None of the values below was calculated or measured; each is a machine-learned estimate of what the named method would yield. Some random noise has been added.

We report the ML-estimated HSE06 capture energy (drop in energy on adding one neutral interstitial to the neutral cluster) for a dopant-vacancy complex of composition Be2V in germanium after capturing a single Nb interstitial as 2.74 eV.
Property: interfacial work of separation; system: Re(0001) bonded to TiO2(101) (rutile structure) with 12.0 F atoms per square nanometre in between (remark: this method failed a lab check: a work of adhesion's change between two substrates); ML-estimated r2SCAN+rVV10 value: 0.8 J/m2.
The ML-estimated r2SCAN prediction for the segregation energy (final minus initial energy as the dopant leaves the semiconductor interior for the best interface site) of a substitutional Be atom sitting between the Hf film and the Si(110) surface (remark: an idealized interface) is about -1.90 eV.
The ML-estimated HSE06 neutral-state binding energy for SiGe, ordered as zinc blende (the real alloy is random) with the Sr_Si substitutional defect sitting right next to Bi occupying one Si site is about 1.4 eV.
For a system consisting of the amorphous SiO1.22N0.52/Si(001) heterointerface hosting a single Cu interstitial (remark: an idealized interface; a learned potential made the glass), the ML-estimated r2SCAN bulk-to-interface segregation energy is -1.09 eV.
This section concerns an interface between WNi4 (relaxed from COD 1523560) and Si(001) containing substitutional As (remark: an idealized interface), whose segregation energy (dopant energy at the best interface site minus that inside the semiconductor) in ML-estimated r2SCAN is -0.74 eV.
Property: sequential binding energy (energy with which the preformed neutral cluster holds one further neutral interstitial); system: the complex formed when a single Mo interstitial joins a dopant-vacancy complex of composition Ga2V in Ge (Fd-3m); ML-estimated HSE06 value: 2.3 eV.
Checked the ML-estimated HSE06 pair binding energy for the nearest-neighbour pair of the Ni_La substitutional defect and the In_La substitutional defect in rhombohedral LaAlO3 (remark: all defects neutral) and got -0.40 eV.
ML-estimated r2SCAN interface segregation energy for the N-on-Si substitution at the Cd/SiGe(110) interface (remark: an idealized interface): -2.1 eV.
We report the ML-estimated r2SCAN interface segregation energy for an extra Ru atom between lattice sites at the Ge(001) face beneath a layer of Ta2Ni (remark: an idealized interface) as about -3.6 eV.
